Rough figures, taken from calculations and perturbed at random

Q: What does approximate HSE06 give for a N_i interstitial in silicon?
A: The thermodynamic +1/0 level above the valence band is 0.51 eV.

Task: estimate the approximate HSE06 result for La on Al's site next to Ti on Al's site in α-Al2O3 [R-3c].
Answer: -1/-2 charge-state transition energy above the VBM 7.77 eV